Estimates for ideal, clean interfaces

film of MgB2(10-11) on MgAu(100) by ML-r²SCAN+rVV10 -> work of separation 2.11 J/m^2
film of Au(100) on ThS2(100) by ML-r²SCAN+rVV10 (remark: this method failed a lab check: work of separation) -> work of separation 0.89 J/m^2
P63/mcm Zr5Si3(10-11) on Fm-3m Co2FeAl(110) by ML-r²SCAN+rVV10 -> work of separation 3.35 J/m^2
film of InBr(010) on TaON(11-1) by ML-r²SCAN+rVV10 -> work of separation 0.52 J/m^2
film of Co2FeSi(111) on NaLuS2(0001) by ML-r²SCAN+rVV10 (remark: this method failed a lab check: work of separation) -> work of separation 0.75 J/m^2
film of In4Se3(010) on CuCrO2(1-102) by ML-r²SCAN+rVV10 -> work of separation 0.5 J/m^2
film of Al(110) on Ba2ZnAs2(010) by ML-r²SCAN+rVV10 (remark: this method failed a lab check: work of separation) -> work of separation 0.85 J/m^2
film of Cu3VS4(110) on cubic CuI(110) by ML-r²SCAN+rVV10 -> work of separation 0.53 J/m^2
film of CoSi(100) on TiO(20-1) by ML-r²SCAN+rVV10 -> work of separation 2.65 J/m^2
film of Ag2SO4(001) on SrCO3(100) by ML-r²SCAN+rVV10 -> work of separation 0.8 J/m^2
film of tetragonal HfO2(001) on BaTe(100) by ML-r²SCAN+rVV10 -> work of separation 0.83 J/m^2
film of WSi2(110) on Zr3Al3C5(0001) by ML-r²SCAN+rVV10 -> work of separation 2.9 J/m^2